Estimated by a model fitted to DFT

* α-Al2O3, La at an Al site beside Ga at an O site: ML-predicted HSE06 binding energy (attraction positive) for Ga_O(-1) + La_Al(0) → Ga_O–La_Al(-1) 0.72 eV
* 4H-SiC (space group P63mc), Cr atom at an interstitial site beside substitutional Sc on the Si sublattice: estimated HSE06 stabilization energy of the pair in Sc_Si(-1) + Cr_i(+2) → Sc_Si–Cr_i(+1) 1.67 eV